Q: What does ML-r2SCAN+rVV10 give for Rh₃Sc₁₄Mg₃ (R3̄c, rhombohedral)?
A: The bulk elastic modulus is 67 GPa.

Task: estimate the ML-r2SCAN with HSE06 band edges result for C on O's site in Ag6W3O8(TeO3)4 (C2/c) (remark: further charges may be stable).
Answer: E(0/-) - E_VBM 1.72 eV